# Output of a DFT surrogate for possibly hypothetical materials (not calculations)

According to ML-r²SCAN+rVV10, Ba5SrS6 (R-3m, rhombohedral) has a hole mass of 1.02 m_e.

According to ML-r²SCAN+rVV10, TiBa2S4 (P2_1/m, monoclinic) has a hole mass of 1.42 m_e.

At the ML-r²SCAN+U+rVV10 level, Mn13Ge2I24 (P-1) shows a hole mass of 1.80 m_e.

According to ML-r²SCAN+rVV10, Se5H10ZnO6 (P2_1, monoclinic) has a hole mass of 5.2 m_e.

At the ML-DFT (r2SCAN) level, Rb4CoCu2H12Au (I41/amd) shows a hole mass of 3.3 m_e.

According to ML-DFT (r2SCAN), AuHgTeF (P2_1/m, monoclinic) has a hole mass of 0.50 m_e.

According to ML-r²SCAN+U, RuNiSbO6 (P-31c, trigonal) has a hole mass of 3.8 m_e.

At the ML-r²SCAN+U level, Ga4Mn9O24 (Cm, monoclinic) shows a hole mass of 9.7 m_e.

At the ML-r²SCAN+rVV10 level, NaK3Si8N12 (Cmce, orthorhombic) shows a hole mass of 2.03 m_e.

According to ML-r²SCAN+rVV10, VNa3Se4 (R3c, rhombohedral) has a hole mass of 1.58 m_e.

According to ML-DFT (r2SCAN), NdB3C3 (P-43m, cubic) has a hole mass of 0.51 m_e.

At the ML-DFT (r2SCAN) level, UCeCs2O6 (Fm-3m, cubic) shows a hole mass of 1.78 m_e.

According to ML-r²SCAN+rVV10, SrAuAgS3 (P21/m) has a hole mass of 0.84 m_e.

At the ML-r²SCAN+U level, Nb3W(PO4)6 (R3) shows a hole mass of 19.2 m_e.

According to ML-DFT (r2SCAN), LaYTc2O10 (P-4m2) has a hole mass of 6.4 m_e.

According to ML-r²SCAN+rVV10, VSBr (R3m, rhombohedral) has a hole mass of 4.1 m_e.